Rough figures, taken from calculations and perturbed at random

[approximate HSE06] alpha-Al2O3, first-neighbour pair formed by N at a site normally held by O and Ga occupying one Al site (remark: Ga_Al–N_O(+4) may not be converged; N_O(+4) may not be converged): binding energy (attraction positive) for Ga_Al(0) + N_O(+4) → Ga_Al–N_O(+4) = 0.13 eV